Surrogate-model predictions

bixbyite indium(III) oxide, Ni–vacancy pair moving on the In sublattice, 4+ charge state / ML-estimated r²SCAN / migration barrier: 2.63 eV
4H-silicon carbide, N hopping between interstitial positions, 1+ charge state / ML-r²SCAN / migration barrier: 2.36 eV